Estimates, from a fitted model

compound | ML-estimated C_33 [GPa]
Fe0.98Mg0.008Ni0.002Ca0.01CO3: 130
gallium vanadate: 170
F2: 11
Tb2B5F21: 67
CaTe5: 65
Mo5SbGe2: 360
Ca2Ba5Pd3O13: 190
Ce2Ti2O5S2: 170
As0.95P0.05: 55
AsO3Tl3: 43
RbKZn2O3: 100
hexagonal TiNi2 (#180): 300